Properties predicted by machine learning for known or invented materials (not calculations).

Formula  Method  Interface energy per unit area [J/m^2]
NiSb on BP(110)  ML-r²SCAN  1.65
HfH2 on Si(110)  ML-r²SCAN  0.99
SiGe(110) contacted by VRh₃  ML-r²SCAN  -0.73
BeTe(110) contacted by Ca₂N  ML-r²SCAN  -0.89
ZnO(0001̄) contacted by Er  ML-r²SCAN  -7.10
GaSb(100) contacted by TiIr  ML-r²SCAN  0.80
InAs(110) contacted by NbPt₂  ML-r²SCAN  1.00
GaAs(110) contacted by ZrRuSi  ML-r²SCAN  0.85
AlP(001) contacted by Cu₂As  ML-r²SCAN  0.60
ZrRh3 on GaN(0001)  ML-r²SCAN  1.26
Au3Zn on α-Ga2O3(0001)  ML-r²SCAN  0.92
VPt on ZnS(110)  ML-r²SCAN  1.24
InP(110) contacted by Hf₂Ga  ML-r²SCAN  -0.23
3C-SiC(110) contacted by RhGa  ML-r²SCAN  1.72
GaN(0001) contacted by TaPt₂  ML-r²SCAN  1.89
O-terminated diamond(111) contacted by Ga  ML-r²SCAN  -3.98